Estimates for ideal, clean interfaces

formula	method	work of interfacial separation [J/m^2]
I4₁/amd YSi₂(001)/P4/mmm BaNb₄O₆(100)	ML-estimated r²SCAN+rVV10	2.16